formula	method	hole barrier from the film into the substrate [eV]
film of tetragonal BaZrN₂(001) on rhombohedral Ba₃As₂O₈(011̄2)	ML-r2SCAN+rVV10 with HSE06 band edges	4.10
film of cubic GaP(111)A on hexagonal ZnO(0001)A	ML-r2SCAN+rVV10 with HSE06 band edges	1.61
C2/m Al2O3(100) on Fm-3m NaCl(100)	ML-r2SCAN+rVV10 with HSE06 band edges	-0.08
film of cubic SrF₂(111) on trigonal Pd₃P₂S₈(0001)	ML-r2SCAN+rVV10 with HSE06 band edges	-2.16